| formula | space group | method | transverse contraction ratio |
|---|---|---|---|
| Ho3PO7 | Cmcm | ML-DFT-r2SCAN | 0.269 |
| HfNiCu6 | P4/mmm | ML-DFT-r2SCAN | 0.354 |
| CaNiLa2 | I4/mmm | ML-r²SCAN+rVV10 | 0.299 |
| CrRuAs2 | Pmn21 | ML-DFT-r2SCAN | 0.264 |
| La3Er2Re2B13 | Fmm2 | ML-DFT-r2SCAN | 0.193 |
| Cs3Ca2HgF9 | P-3m1 | ML-DFT-r2SCAN | 0.292 |
| Mg5Ag4Ga | Imm2 | ML-DFT-r2SCAN | 0.319 |
| CaLa3Li4 | Pmmm | ML-DFT-r2SCAN | 0.245 |